Estimated by a model fitted to DFT

formula & theory & remark & result \\
\hline
film of LaRh$_2$ (111) on La$_4$Ti$_3$O$_{12}$ (01$\bar{1}$2) & ML-predicted r2SCAN+rVV10 & this method failed a lab check: work of separation & work per unit area to separate the interface into two free surfaces 2.35 J/m^2 \\
P6/mmm SrPd5(10-10) on Fm-3m K2O(111) & ML-predicted r2SCAN+rVV10 & this method failed a lab check: work of separation & work per unit area to separate the interface into two free surfaces 0.99 J/m^2 \\
LiGaO$_2$ (010)/Y (0001) interface & ML-predicted r2SCAN+rVV10 & this method failed a lab check: a work of adhesion's change between two substrates & reversible work per unit area to separate the interface into two free surfaces 2.7 J/m^2 \\
film of LiPb (01$\bar{1}$2) on MgTi$_2$O$_5$ (001) & ML-predicted r2SCAN+rVV10 & this method failed a lab check: work of separation & work per unit area to separate the interface into two free surfaces 1.02 J/m^2 \\
film of VRh$_3$ (111) on RbCl (100) & ML-predicted r2SCAN+rVV10 & this method failed a lab check: work of separation & work per unit area to separate the interface into two free surfaces 0.57 J/m^2 \\
film of RbCl (100) on AlTaO$_4$ (010) & ML-predicted r2SCAN+rVV10 & - & work per unit area to separate the interface into two free surfaces 0.88 J/m^2 \\
film of YVO$_4$ (100) on cubic GeTe (111) & ML-predicted r2SCAN+rVV10 & - & work per unit area to separate the interface into two free surfaces 0.38 J/m^2 \\
film of TmAu (100) on RbO (013) & ML-predicted r2SCAN+rVV10 & this method failed a lab check: work of separation & work per unit area to separate the interface into two free surfaces 0.55 J/m^2 \\
film of BaMg$_2$Sb$_2$ (0001) on Sb$_2$Se$_3$ (101) & ML-predicted r2SCAN+rVV10 & - & work per unit area to separate the interface into two free surfaces 0.39 J/m^2 \\
film of TaMoN (001) on Sr$_2$TiO$_4$ (001) & ML-predicted r2SCAN+rVV10 & this method failed a lab check: work of separation & work per unit area to separate the interface into two free surfaces 0.97 J/m^2 \\
film of Li (100) on TaN (11$\bar{2}$0) [P$\bar{6}$m2] & ML-predicted r2SCAN+rVV10 & - & work per unit area to separate the interface into two free surfaces 2.38 J/m^2 \\
film of LiZnN (110) on Si$_2$CN$_4$ (100) & ML-predicted r2SCAN+rVV10 & - & work per unit area to separate the interface into two free surfaces 1.79 J/m^2 \\